## amorphous As-Te-Se (39 at.% Te and 20 at.% Se, balance As)
an ML model of a learned potential results
ρ: 5.01 g/cm^3

## NaInTeP2 (R3m), (11-20) surface
ML-r2SCAN+rVV10 results
surface energy: 0.66 J m-2

## P4/mmm CuAu(001) on P-4m2 CdZnTe2(001) [zincblende (100)]
ML-r2SCAN+rVV10 with HSE06 band edges results
remark: this method failed a lab check
φBn: 0.69 eV

## Al15C16VO48 (P312, trigonal)
ML-HSE06 results
estimated bandgap: 3.02 eV

## amorphous yttrium hafnium zirconium oxide (Y0.45Hf0.31Zr0.24O1.775)
ML-r2SCAN+rVV10 results
remark: a learned potential made the glass
Young modulus: 130 GPa

## WMgCa2N4 (Pmn2_1, orthorhombic)
ML-r2SCAN results
static dielectric constant κ: 9.9

## AgNaRbCl3(1 1 -1) surface (P2_1/m, monoclinic), from the bulk band edges
ML-r2SCAN+rVV10 results
ionization energy: 5.58 eV

## Ta3Cu2S6 (Cmc2_1, orthorhombic)
ML-r2SCAN results
bulk modulus: 105 GPa